Estimated by a model fitted to DFT

[ML-estimated r2SCAN+rVV10] tetragonal Sr3Ti2O7 (001)/rhombohedral CuGaO2 (01-12) interface: work of separation (WoS) = 0.91 J m⁻²
[ML-estimated r2SCAN+rVV10] Pm-3m ZrRh3(111) on I41md TaP(001): work of separation (WoS) = 5.15 J m⁻²
[ML-estimated r2SCAN+rVV10] Ibam V6Si5(110) on I4/mcm KInTe2(100) (remark: this method failed a lab check: work of separation): work of separation (WoS) = 1.45 J m⁻²
[ML-estimated r2SCAN+rVV10] hexagonal Ti2AlN (10-10)/tetragonal HfH2 (112) interface: work of separation (WoS) = 1.7 J m⁻²
[ML-estimated r2SCAN+rVV10] I-42m Cu2ZnGeSe4(001) on P4/nmm SnO(001): work of separation (WoS) = 0.68 J m⁻²
[ML-estimated r2SCAN+rVV10] orthorhombic Cu2CdSiS4 (010)/tetragonal CaWO4 (101) interface: work of separation (WoS) = 0.43 J m⁻²
[ML-estimated r2SCAN+rVV10] cubic YPt2 (110)/cubic CdSe (110) interface (remark: this method failed a lab check: work of separation): work of separation (WoS) = 1.54 J m⁻²
[ML-estimated r2SCAN+rVV10] trigonal Ta2N (0001)/tetragonal Cu2CdSnTe4 (001) interface (remark: this method failed a lab check: work of separation): work of separation (WoS) = 2.63 J m⁻²
[ML-estimated r2SCAN+rVV10] hexagonal Hf (10-11)/cubic CdF2 (111) interface (remark: this method failed a lab check: work of separation): work of separation (WoS) = 2.95 J m⁻²
[ML-estimated r2SCAN+rVV10] hexagonal BaAg5 (0001)/hexagonal MoSe2 (0001) interface (remark: this method failed a lab check: work of separation): work of separation (WoS) = 0.83 J m⁻²
[ML-estimated r2SCAN+rVV10] hexagonal TaS2 (0001)/cubic SrTl (110) interface: work of separation (WoS) = 1.63 J m⁻²
[ML-estimated r2SCAN+rVV10] Pnma Co2Si(101) on P4/mmm TiAl(101): work of separation (WoS) = 4.51 J m⁻²
[ML-estimated r2SCAN+rVV10] cubic LiTl (111)/monoclinic MoO2 (010) interface: work of separation (WoS) = 1.36 J m⁻²
[ML-estimated r2SCAN+rVV10] monoclinic Pt3Si (11-1)/monoclinic Zn2V2O7 (110) interface (remark: this method failed a lab check: work of separation): work of separation (WoS) = 0.99 J m⁻²
[ML-estimated r2SCAN+rVV10] hexagonal Mo2GaC (0001)/cubic Au (111) interface: work of separation (WoS) = 3.72 J m⁻²
[ML-estimated r2SCAN+rVV10] P63/mmc GaSe(0001) on Fm-3m NaI(100): work of separation (WoS) = 0.19 J m⁻²